Answer: the room-temperature ML-estimated static dielectric constant of Nd3Sc3Sb2O14 is 23. The ML-estimated static dielectric constant characteristic of Ca2Zr7Se16 (calcium zirconium selenide) is 11. The ML-estimated static dielectric constant characteristic of MgTiNb2O8 (magnesium titanium niobium oxide) is 37.4.